Formula; Theory; Interfacial energy [J m⁻²]
Zr2Ni/InP(110) stack; ML-r2SCAN meta-GGA; -1.13
HfH2/InP(110) stack; ML-r2SCAN meta-GGA; 0.67
TaPt2/Ge(001) stack; ML-r2SCAN meta-GGA; 0.87
Pt3Si/AlGaN2(0001) stack; ML-r2SCAN meta-GGA; 0.93